Estimated by a model fitted to DFT

Q: What does ML-predicted r2SCAN meta-GGA give for diffusion of W-site N via W vacancies in tungsten (W)?
A: The migration barrier is 1.81 eV.

Q: What does ML-r2SCAN meta-GGA give for Sb migration by the interstitial mechanism in Ge (Fd-3m) (diamond-cubic, charge +3)?
A: The migration barrier is 1.4 eV.

Q: What does ML-HSE06 hybrid DFT give for the Cl–S complex (ClN–SN) in gallium nitride (GaN)?
A: The binding energy Eb for (Cl_N-S_N)⁺ from Cl_N⁰ + S_N⁺ (positive = bound) is 0 eV.

Q: What does ML-r2SCAN meta-GGA give for Ge migration by the interstitial mechanism in YF3 (Pnma) (orthorhombic, charge +2)?
A: The migration barrier is 1.48 eV.

Task: estimate the ML-predicted r2SCAN meta-GGA result for diffusion of Ga-site P via Ga vacancies in gallium antimonide (GaSb) (1- charge state).
Answer: migration barrier 1.97 eV

Q: What does surrogate HSE06 hybrid DFT give for interstitial O diffusion in carbon (C) (Fd-3m) (diamond-cubic, neutral charge state)?
A: The migration barrier is 3.53 eV.

Task: estimate the estimated r2SCAN meta-GGA result for diffusion of Ca-site Re via Ca vacancies in calcium fluoride (CaF2) (Fm-3m) (fluorite-type, 1- charge state).
Answer: migration barrier 2.55 eV

Task: estimate the surrogate HSE06 hybrid DFT result for the Fe–S complex (FeAl–SN) in aluminum nitride (AlN).
Answer: binding energy Eb for (Fe_Al-S_N)⁻ from Fe_Al⁻ + S_N⁰ (positive = bound) 0.93 eV

Q: What does surrogate HSE06 hybrid DFT give for the Ga–Sn complex (GaMo–SnMo) in 2H-molybdenum disulphide (P63/mmc) (remark: shallow levels aren't counted)?
A: The (0/-) level relative to the valence band maximum is 0.15 eV.

Task: estimate the ML-r2SCAN meta-GGA result for interstitial Na diffusion in gallium phosphide (GaP) (1+ charge state).
Answer: migration barrier 1.07 eV

Task: estimate the ML-HSE06 hybrid DFT result for the Zn–Zr complex (Zn_Zr–Zr_i) in m-zirconium dioxide.
Answer: binding energy Eb for (Zn_Zr-Zr_i)³⁺ from Zn_Zr⁻ + Zr_i⁴⁺ (positive = bound) 2.11 eV

Q: What does estimated HSE06 hybrid DFT give for the In–Na complex (InZr–NaZr) in ordered Hf0.5Zr0.5O2 (Pc) (ordered mixed crystal)?
A: The binding energy Eb for (In_Zr-Na_Zr)⁻ from In_Zr⁻ + Na_Zr⁰ (positive = bound) is 0.52 eV.

Task: estimate the ML-predicted r2SCAN meta-GGA result for interstitial In diffusion in lithium tantalate (LiTaO3) (R3c) (rhombohedral, 3+ charge state).
Answer: migration barrier 2.39 eV

Task: estimate the ML-estimated HSE06 hybrid DFT result for a complex of Li incorporated on the In sublattice and a vanadium interstitial in CuAu-I ordered In0.5Ga0.5As (ordered mixed crystal) (remark: shallow levels aren't counted).
Answer: (+/0) level relative to the valence band maximum 0.57 eV

Q: What does ML-estimated r2SCAN meta-GGA give for interstitial Zn diffusion in aluminum arsenide (AlAs) (neutral charge state)?
A: The migration barrier is 0.77 eV.

Q: What does estimated HSE06 hybrid DFT give for Fe on Hf's site next to Ta on Hf's site in HfO2 (Pca21)?
A: The binding energy Eb for (Fe_Hf-Ta_Hf)³⁻ from Fe_Hf²⁻ + Ta_Hf⁻ (positive = bound) is -0.13 eV.

Q: What does surrogate HSE06 hybrid DFT give for the Ti–vacancy complex (TiY–VY) in bixbyite yttria?
A: The binding energy Eb for neutral defects (positive = bound) is 2.82 eV.

Task: estimate the surrogate HSE06 hybrid DFT result for the As–Se complex (AsGa–SeO) in beta-gallium(III) oxide (C2/m) (remark: shallow levels aren't counted).
Answer: (6+/4+) level relative to the valence band maximum 0.2 eV

Task: estimate the surrogate HSE06 hybrid DFT result for interstitial Se diffusion in zirconium silicate (ZrSiO4) (I41/amd) (zircon-type, 2+ charge state).
Answer: migration barrier 0.94 eV

Q: What does ML-predicted HSE06 hybrid DFT give for the As–Zn complex (AsO–ZnSi) in quartz (silica) (P3221) (remark: shallow levels aren't counted)?
A: The (-/2-) level relative to the valence band maximum is 5.37 eV.

Q: What does ML-r2SCAN meta-GGA give for interstitial N diffusion in aluminum oxide (Al2O3) (R-3c) (corundum, 1+ charge state)?
A: The migration barrier is 2.71 eV.

Task: estimate the ML-estimated HSE06 hybrid DFT result for the F–K complex (F_O–K_i) in rutile (titanium dioxide) (remark: shallow levels aren't counted).
Answer: (2+/+) level relative to the valence band maximum 3.13 eV

Task: estimate the ML-HSE06 hybrid DFT result for the Cu–Y complex (CuLa–YLa) in hexagonal lanthana.
Answer: binding energy Eb for neutral defects (positive = bound) 0.28 eV

Q: What does surrogate r2SCAN meta-GGA give for diffusion of O-site F via O vacancies in STO (SrTiO3) (I4/mcm) (tetragonal, 1+ charge state)?
A: The migration barrier is 1.78 eV.

Task: estimate the ML-estimated r2SCAN meta-GGA result for interstitial Sb diffusion in YAG (Y3Al5O12) (Ia-3d) (garnet, 1+ charge state).
Answer: migration barrier 0.74 eV

Q: What does surrogate HSE06 hybrid DFT give for the Ca–Mo complex (CaIn–MoIn) in indium phosphide (InP) (remark: shallow levels aren't counted)?
A: The (2+/+) level relative to the valence band maximum is 0.45 eV.

Task: estimate the ML-r2SCAN meta-GGA result for Mo migration by the vacancy mechanism in SiC (F-43m) (3C, on Si's site, paired with a vacancy of Si, charge +3).
Answer: migration barrier 5.71 eV

Task: estimate the ML-estimated HSE06 hybrid DFT result for Cl on S's site next to Si on S's site in zinc-blende ZnS (F-43m) (remark: shallow levels aren't counted).
Answer: (3+/+) level relative to the valence band maximum 0.01 eV

Task: estimate the estimated HSE06 hybrid DFT result for the Ga–Cu complex (Ga_O–Cu_i) in cubic cerium dioxide.
Answer: binding energy Eb for (Ga_O-Cu_i)⁶⁺ from Ga_O⁵⁺ + Cu_i⁺ (positive = bound) -0.1 eV

Q: What does estimated HSE06 hybrid DFT give for the Hf–Si complex (HfCd–SiTe) in cadmium telluride (CdTe)?
A: The binding energy Eb for (Hf_Cd-Si_Te)⁰ from Hf_Cd²⁺ + Si_Te²⁻ (positive = bound) is 1.52 eV.

Q: What does surrogate HSE06 hybrid DFT give for Al on Zn's site next to N on O's site in wurtzite ZnO (P63mc) (remark: shallow levels aren't counted)?
A: The (+/0) level relative to the valence band maximum is 0.57 eV.

Q: What does surrogate HSE06 hybrid DFT give for Y on Mg's site next to interstitial Mn in MgO (Fm-3m) (remark: shallow levels aren't counted)?
A: The (2+/+) level relative to the valence band maximum is 4.01 eV.